We used a machine-learned model to estimate what the named method would give for every value below; these are not calculations or measurements. Some random noise has been added.

The segregation energy (minimum dopant energy over interface sites minus its energy within the semiconductor) obtained with estimated r2SCAN for one Te atom in place of a host Ge atom placed at the MgGa2 (relaxed from COD 1523559)-on-Ge(001) interface (remark: an idealized interface) is -1.6 eV.
For the C_Si substitutional defect at the interface that SiGe(110) forms with V3Si (remark: an idealized interface), the estimated r2SCAN interface segregation energy (lowest-energy interface site minus semiconductor bulk site) is -0.7 eV.
Question: For Na at an interstitial site where CaSi meets Ge(110) (remark: an idealized interface), what is the segregation energy (final minus initial energy as the dopant leaves the semiconductor interior for the best interface site) in estimated r2SCAN? Answer: -0.2 eV.
Estimated interface segregation energy (referenced to the dopant inside the semiconductor, negative if the best interface site attracts it) for W at an interstitial site in the interfacial region of RhIn/Si(001) (remark: an idealized interface) (estimated r2SCAN): about -2.05 eV.
With the estimated r2SCAN functional, the segregation energy for the Na_i defect at the junction of LaC2 and Si(001) (remark: an idealized interface) works out to -0.1 eV.
With the estimated r2SCAN functional, the segregation energy (energy change on moving the dopant from inside the semiconductor to its most stable interface site) for an interstitial Nb atom at the Si(001) face beneath a layer of amorphous Sc0.6La0.4O1.5 (remark: an idealized interface; a learned potential made the glass) works out to about 0.80 eV.
The value we adopt for the estimated r2SCAN dopant segregation energy of interstitial vanadium at the interface of SiGe(001) with an overlayer of Sc3Si5 (AlB2 type with ordered vacancies) (remark: an idealized interface) is -2.4 eV.
Estimated r2SCAN | substitutional B on the Si site at the boundary between Si(111) and a film of Mo3Ga (remark: an idealized interface) | segregation energy (best interface site versus semiconductor bulk, negative values favour pile-up) | -0.7 eV
When one Co atom in an interstitial position at the buried interface of Ca-covered Ge(001) (remark: an idealized interface) is treated with estimated r2SCAN, the solute segregation energy (energy with the dopant at its preferred interface site less that with it in the semiconductor) is about -1.9 eV.
Based on estimated r2SCAN, the interfacial segregation energy (energy at the preferred interface site, taking the semiconductor interior as zero) for substitutional Sb located at the Si(110)/SrSi (relaxed from COD 1538529) boundary (remark: an idealized interface) is estimated at about -1.4 eV.
Evaluating the interfacial dopant segregation energy for the Mg-on-Si substitution at the interface that SiGe(110) forms with Gd3Si5 (AlB2 type with ordered vacancies) (remark: an idealized interface) with estimated r2SCAN gives -2.1 eV.
At the estimated r2SCAN level, the dopant segregation energy (positive if the dopant prefers the semiconductor interior to every interface site) for the C-on-Si substitution at the plane of contact between Os and SiGe(001) (remark: an idealized interface) is -0.7 eV.
For the bulk-to-interface segregation energy for a single Ga atom replacing Ge at the Tl (hcp)/Ge(001) interface (remark: an idealized interface), the estimated r2SCAN value is about -0.5 eV.
Estimated r2SCAN dopant segregation energy (positive if the dopant prefers the semiconductor interior to every interface site) for the Na interstitial at the junction of amorphous Nb0.9Ti0.1O2.45 and SiGe(001) (remark: an idealized interface; a learned potential made the glass): about -3.27 eV.
